Machine-learning estimates, not calculations

Compound & Theory & Remark & Work of separation [J m⁻²] \\
\hline
tetragonal Sr$_2$ZnN$_2$(001)/cubic BaZrO$_3$(100) & ML-r²SCAN+rVV10 & - & 1.1 \\
orthorhombic PtGe(001)/rock-salt InTe(111) & ML-r²SCAN+rVV10 & - & 1.2 \\
hexagonal Mo$_2$GaC(0001)/L12 ScRh$_3$(100) & ML-r²SCAN+rVV10 & - & 5.7 \\
Cmcm ZrGe2(010) on R-3m KTbS2(10-11) & ML-r²SCAN+rVV10 & this method failed a lab check: work of separation & 1 \\
rhombohedral KYS$_2$(0001)/chalcopyrite CaGeN$_2$(110) & ML-r²SCAN+rVV10 & - & 0.5 \\
C2/m Pt3Si(11-1) on F-43m SiGe(110) & ML-r²SCAN+rVV10 & this method failed a lab check: work of separation & 2.9 \\
spinel ZnCr$_2$O$_4$(100)/cubic C(100) & ML-r²SCAN+rVV10 & - & 4.9 \\
hexagonal YGa$_2$(10$\bar{1}$1)/monoclinic Nb$_6$C$_5$(110) & ML-r²SCAN+rVV10 & - & 2.6 \\